# Output of a DFT surrogate for known or invented materials

## SrZrTaIr2 in I-4m2
ML-r²SCAN, quasi-harmonic to first order results
mean linear thermal expansion coefficient at 300 K from r2SCAN: 7 ppm/°C

## In9Sr3Zn2 in Immm, #71
ML-DFT (r2SCAN) results
mean linear CTE at 300 K: 21 ppm/°C

## C2CoPr in Cc, #9
ML-DFT (r2SCAN) results
mean linear CTE at 300 K: 8 ppm/°C

## Tl2MgSe2 in R-3m
ML-r²SCAN+rVV10 results
mean linear CTE at 300 K: 22 ppm/°C

## C12H7BrN2O2S in P-1, #2
ML-DFT (r2SCAN) results
mean linear CTE at 300 K: 21 ppm/°C

## WMg2 in P6222
ML-DFT (r2SCAN) results
mean linear CTE at 300 K: 12 ppm/°C

## Ta5Al2C3 in F-43m
ML-r²SCAN, quasi-harmonic to first order results
mean linear thermal expansion coefficient at 300 K from r2SCAN: 6 ppm/°C

## MgMn4O5 in I4/mmm, #139
ML-r²SCAN, quasi-harmonic to first order results
mean linear thermal expansion coefficient at 300 K from r2SCAN: 11 ppm/°C

## Cs2LiO4V in P2_1/m, #11
ML-r²SCAN+rVV10, quasi-harmonic to first order results
mean linear thermal expansion coefficient at 300 K from r2SCAN: 22 ppm/°C

## Cs3F7Hg2 in I4/mmm, #139
ML-r²SCAN, quasi-harmonic to first order results
mean linear thermal expansion coefficient at 300 K from r2SCAN: 19 ppm/°C

## N2RbTa in Cmce, #64
ML-r²SCAN, quasi-harmonic to first order results
mean linear thermal expansion coefficient at 300 K from r2SCAN: 9 ppm/°C

## Hf2S3 in Cc
ML-r²SCAN, quasi-harmonic to first order results
mean linear thermal expansion coefficient at 300 K from r2SCAN: 9 ppm/°C